| Compound | Theory | Remark | Work of separation W_sep [J m⁻²] |
|---|---|---|---|
| CuAgAs2S6 (2L) | ML-r2SCAN+rVV10 | this method failed a lab check | 0.298 |
| bilayer AuCl2 | ML-r2SCAN+rVV10 | this method failed a lab check | 0.235 |
| PbBi2Te4 (2L) | ML-r2SCAN+rVV10 | this method failed a lab check | 0.307 |
| bilayer Nb2CS2 | ML-r2SCAN+rVV10 | this method failed a lab check | 0.384 |
| PdISe4 (2L) | ML-r2SCAN+rVV10 | this method failed a lab check | 0.373 |
| La2PBr2 (2L) | ML-r2SCAN+rVV10 | this method failed a lab check | 0.203 |
| Nb2IrS6 (2L) | ML-r2SCAN+rVV10 | this method failed a lab check | 0.362 |
| SiSb2Se4 (2L) | ML-r2SCAN+rVV10 | this method failed a lab check | 0.313 |
| CuS2Br (2L) | ML-r2SCAN+rVV10 | this method failed a lab check | 0.271 |
| ThS3 (2L) | ML-r2SCAN+rVV10 | this method failed a lab check | 0.279 |
| bilayer CrOBr | ML-r2SCAN+rVV10 | this method failed a lab check | 0.251 |
| Nb2CuS4 (2L) | ML-r2SCAN+rVV10 | this method failed a lab check | 0.404 |
| KSn2H3O3 (2L) | ML-r2SCAN+rVV10 | this method failed a lab check | 0.388 |
| bilayer Ca3Cu2O4Br2 | ML-r2SCAN+rVV10 | this method failed a lab check | 0.301 |
| LaC4N2H4Cl2 (2L) | ML-r2SCAN+rVV10 | this method failed a lab check | 0.362 |
| Rb2IF(H2O) (2L) | ML-r2SCAN+rVV10 | this method failed a lab check | 0.414 |
| TiSe5 (2L) | ML-r2SCAN+rVV10 | this method failed a lab check | 0.288 |
| Ta2S (2L) | ML-r2SCAN+rVV10 | this method failed a lab check | 0.622 |
| CdSeO3(Li2O) (2L) | ML-r2SCAN+rVV10 | this method failed a lab check | 0.300 |
| La2SnI2 (2L) | ML-r2SCAN+rVV10 | this method failed a lab check | 0.203 |
| YOBr (2L) | ML-r2SCAN+rVV10 | this method failed a lab check | 0.242 |
| NiI2 (2L) | ML-r2SCAN+rVV10 | this method failed a lab check | 0.228 |
| MnI2Te4 (2L) | ML-r2SCAN+rVV10 | this method failed a lab check | 0.292 |
| NaTaCl6 (2L) | ML-r2SCAN+rVV10 | this method failed a lab check | 0.217 |
| bilayer GeTe | ML-r2SCAN+rVV10 | this method failed a lab check | 0.343 |
| SiP (2L) | ML-r2SCAN+rVV10 | this method failed a lab check | 0.255 |
| SnSSe (2L) | ML-r2SCAN+rVV10 | this method failed a lab check | 0.252 |
| HgBi2S4 (2L) | ML-r2SCAN+rVV10 | this method failed a lab check | 0.501 |
| TaFeTe3 (2L) | ML-r2SCAN+rVV10 | this method failed a lab check | 0.334 |
| ZrNbS4 (2L) | ML-r2SCAN+rVV10 | this method failed a lab check | 0.328 |
| Nb2GaSi2 (2L) | ML-r2SCAN+rVV10 | this method failed a lab check | 0.411 |
| TaRuTe4 (2L) | ML-r2SCAN+rVV10 | this method failed a lab check | 0.365 |